These calculated values have been blurred a little, so none is exact

## HfO₂ (hafnium oxide) (Pca2₁, no. 29), Sr-C pair (SrHf–CO)
approximate hybrid DFT (HSE06) results
E_bind (C_O⁺³ + Sr_Hf⁻² -> (C_O-Sr_Hf)⁺¹, > 0 is attractive): 2.09 eV

## hexagonal BN, N-B pair (NB–BN)
approximate hybrid DFT (HSE06) results
E_bind (B_N⁰ + N_B⁺¹ -> (B_N-N_B)⁺¹, > 0 is attractive): 5.25 eV

## wurtzite ZnO (P63mc), Li on Zn's site next to a vacancy of Zn
approximate hybrid DFT (HSE06) results
(-2/-3) charge transition level above the VBM: 2.02 eV

## SiO₂ (P3₂21, no. 154), Sᵢ migration, α-quartz, 2- charge state
approximate DFT (r2SCAN) results
ΔEm ([0 0 1] direction): 0.29 eV